Estimated by a model fitted to DFT

crystal  symmetry  system  method  remark  transition level below conduction band (0/-2) [eV]
HfO2  Pca21  As substituting for Hf adjacent to Na at an interstitial site  ML-HSE06  shallow levels aren't counted  1.5